# Approximate values from a learned model for possibly hypothetical materials

[ML-r2SCAN with HSE06 band edges] tetragonal CuGa3As2Se2 in P-4m2, C_Se center (remark: further charges may be stable): (0/-) charge transition level above the VBM = 0.12 eV
[ML-r2SCAN+rVV10] monoclinic SrSn2Bi2 in P21/m, neutral V_Bi center, Bi-rich chemical potentials: formation enthalpy = 0.51 eV